# Output of a DFT surrogate for real and hypothetical materials

We ran ML-r2SCAN meta-GGA on Zr₆Pa₂Cl in Amm2, no. 38 and found that its imaginary part of the interband dielectric function at 5 eV is 8.22.
We ran ML-r2SCAN meta-GGA on Ca₂RhPt₄Mg₃ in P-4m2, no. 115 and found that its imaginary part of the interband dielectric function at 5 eV is 4.71.
When HfVCu9Pt15 in P4/mmm is calculated with ML-r2SCAN meta-GGA, the imaginary part of the interband dielectric function at 5 eV is 5.99.
When In₅SnBi₂ in Pbam, no. 55 is calculated with ML-r2SCAN+rVV10, the imaginary part of the interband dielectric function at 5 eV is 2.16.
We ran ML-r2SCAN meta-GGA on Nb₂WMo₆ in C2/m, no. 12 and found that its imaginary part of the interband dielectric function at 5 eV is 21.2.
We ran ML-r2SCAN meta-GGA on CaMgAuIn in C2/m and found that its imaginary part of the interband dielectric function at 5 eV is 3.70.
When MgRh₂Al in Fm-3m, no. 225 is calculated with ML-r2SCAN meta-GGA, the imaginary part of the interband dielectric function at 5 eV is 5.62.
We ran ML-r2SCAN meta-GGA on La₂Cu₅Zn₁₂ in R-3m, no. 166 and found that its imaginary part of the interband dielectric function at 5 eV is 7.02.
When Sr₂InCu₅Pt₂Rh₃ in R-3, no. 148 is calculated with ML-r2SCAN meta-GGA, the imaginary part of the interband dielectric function at 5 eV is 5.00.
When Mn₂NiPdPt₅ in P3m1, no. 156 is calculated with ML-r2SCAN meta-GGA, the imaginary part of the interband dielectric function at 5 eV is 5.92.
We ran ML-r2SCAN meta-GGA on BaSr₇Ca₄ in Cm, no. 8 and found that its imaginary part of the interband dielectric function at 5 eV is 1.67.
When Pd₆SiSb₂ in P-62m, no. 189 is calculated with ML-r2SCAN meta-GGA, the imaginary part of the interband dielectric function at 5 eV is 7.38.
When SrSc₃Co₈ in R3m, no. 160 is calculated with ML-r2SCAN meta-GGA, the imaginary part of the interband dielectric function at 5 eV is 6.89.
We ran ML-r2SCAN meta-GGA on SrAl₂ in P6/mmm, no. 191 and found that its imaginary part of the interband dielectric function at 5 eV is 4.74.
When Ni₂AuGa₂ in P4/mbm, no. 127 is calculated with ML-r2SCAN meta-GGA, the imaginary part of the interband dielectric function at 5 eV is 10.0.
We ran ML-r2SCAN meta-GGA on TaNb₂Mo₂ in Cmcm, no. 63 and found that its imaginary part of the interband dielectric function at 5 eV is 20.1.